Task: estimate the ML-r2SCAN result for TlTaWO6 (Ima2).
Answer: estimated bandgap energy 3.63 eV

Q: What does ML-r2SCAN give for Ti in dilute solid solution in Ta (Im-3m)?
A: The heat of solution ΔH_sol from the pure element is 0.30 eV.

Task: estimate the ML-HSE06 result for KYV₂GaO₈ (P-1).
Answer: electronic contribution to the dielectric constant 3.45

Q: What does ML-r2SCAN give for amorphous Si57Sr43 oxide (remark: a learned potential made the glass)?
A: The static dielectric constant is 8.4.